Estimated by a model fitted to DFT

{"compound": "sapphire (alumina)", "system": "F-on-O substitution neighboring a Fe-on-Al substitution (F_O–Fe_Al)", "method": "surrogate DFT-HSE06", "remark": "shallow levels aren't counted", "(2-/3-) level relative to the valence band maximum [eV]": 7.69}
{"compound": "monoclinic hafnium oxide", "space_group": "P2_1/c, monoclinic", "system": "Re-on-Hf substitution neighboring the Mn interstitial (Re_Hf–Mn_i)", "method": "estimated DFT-HSE06", "remark": "shallow levels aren't counted", "(5+/4+) level relative to the valence band maximum [eV]": 1.46}
{"compound": "GaN (gallium nitride)", "system": "Fe-on-Ga substitution neighboring a Mo-on-Ga substitution (Fe_Ga–Mo_Ga)", "method": "estimated DFT-HSE06", "remark": "shallow levels aren't counted", "(3+/2+) level relative to the valence band maximum [eV]": 0.64}
{"compound": "α-quartz silica", "system": "Y-on-Si substitution neighboring a Zr-on-Si substitution (Y_Si–Zr_Si)", "method": "ML-predicted DFT-HSE06", "remark": "shallow levels aren't counted", "(+/0) level relative to the valence band maximum [eV]": 1.18}
{"compound": "4H-SiC", "space_group": "P63mc", "system": "Al on Si's site next to Se on C's site", "method": "estimated DFT-HSE06", "remark": "shallow levels aren't counted", "(0/-) level relative to the valence band maximum [eV]": 3}